A fitted model's guesses for real and hypothetical materials (not calculations)

[ML-r2SCAN+rVV10] Pb4SiS5 (P1), (110) surface: ionization potential = 4.76 eV
[ML-r²SCAN] WS3 (tungsten sulfide) (C2, No. 5), (101)-oriented surface: ionization potential = 5.71 eV
[ML-r²SCAN] Y3RhO6 (yttrium rhodium oxide) (R-3, No. 148), (11-20)-oriented surface: ionization potential = 3.42 eV
[ML-r²SCAN] In4Al2O9 (C2/m), (11-1) surface: ionization potential = 6.56 eV
[ML-r²SCAN] SrBi2Ta2O9 (strontium bismuth tantalum oxide) (Aea2, No. 41), (101)-oriented surface: ionization potential = 6.07 eV
[ML-r2SCAN+rVV10] CdAs2Cl2(01-18) (R-3m, No. 166): ionization potential = 5.68 eV
[ML-r²SCAN] In3SbSe6 (P-1), (10-1) surface: ionization potential = 5.73 eV
[ML-PBEsol] CuNbO3 (copper niobium oxide) (C2/m, No. 12), (110)-oriented surface: ionization potential = 5.79 eV
[ML-PBEsol] Be3GePN5(120) (Pna2_1, No. 33): ionization potential = 5.74 eV
[ML-r2SCAN+U+rVV10] BaPtF6 (barium platinum fluoride) (R-3m, No. 166), (0001)-oriented surface: ionization potential = 7.39 eV
[ML-r2SCAN+rVV10] RbCuSe (P63/mmc), (10-11) surface: ionization potential = 2.64 eV
[ML-r2SCAN+U] Cu3V2O8 (copper vanadium oxide) (Cmce, No. 64), (130)-oriented surface: ionization potential = 7.26 eV
[ML-r²SCAN] La2Zr3N6 (lanthanum zirconium nitride) (C2/m, No. 12), (10-1)-oriented surface: ionization potential = 3.49 eV
[ML-r2SCAN+U] Li6Co2WF14 (lithium cobalt tungsten fluoride) (C2/m, No. 12), (001)-oriented surface: ionization potential = 4.34 eV
[ML-r²SCAN] Ba2Cr2Bi2Te (barium chromium bismuth telluride) (Pnn2, No. 34), (101)-oriented surface: ionization potential = 3.49 eV
[ML-r²SCAN] SnAs2O6(11-22) (P-31m, No. 162): ionization potential = 6.54 eV
[ML-r2SCAN+rVV10] K2Bi2Ti3O10 (potassium bismuth titanium oxide) (Aea2, No. 41), (100)-oriented surface: ionization potential = 4.68 eV
[ML-r²SCAN] CaZn2N2 (calcium zinc nitride) (Pnma, No. 62), (100)-oriented surface: ionization potential = 3.07 eV
[ML-r²SCAN] ZnFeGaO4 (zinc iron gallium oxide) (P4_122, No. 91), (110)-oriented surface: ionization potential = 5.41 eV
[ML-r²SCAN] TcKBrCl6(10-1) (C2, No. 5): ionization potential = 7.19 eV
[ML-r²SCAN] Sr10As2S7(102) (P2_1/c, No. 14): ionization potential = 3.13 eV
[ML-r²SCAN] CoGe6O12(0001) (R-3, No. 148): ionization potential = 5.67 eV
[ML-r²SCAN] ZnSe (zinc selenide) (F-43m, No. 216), (111)-oriented surface: ionization potential = 5.75 eV
[ML-r²SCAN] NaRbAsH(111) (C2/c, No. 15): ionization potential = 2.73 eV
[ML-r²SCAN] ordered Mg0.5Cd0.5P2(110) (P2_1/c, No. 14): ionization potential = 4.74 eV
[ML-r2SCAN+rVV10] BaTi4N6 (Cmcm), (131) surface: ionization potential = 3.95 eV
[ML-r²SCAN] Ba3O(CO4) (I4/mcm), (001) surface: ionization potential = 3.04 eV
[ML-r2SCAN+rVV10] Cs2Ge2Se5 (C2/c), (100) surface: ionization potential = 5.02 eV
[ML-r2SCAN+rVV10] MgCaSiS4(001) (Pnma, No. 62): ionization potential = 6.22 eV
[ML-r²SCAN] Ba9Al3Cu3Sb4P14 (P1), (2-31) surface: ionization potential = 3.60 eV
[ML-r2SCAN+rVV10] ordered In1.5Al0.5Br3(130) (Cmc2_1, No. 36): ionization potential = 5.77 eV
[ML-r2SCAN+rVV10] ordered CdSe0.5S0.5(10-14) (R-3m, No. 166): ionization potential = 5.33 eV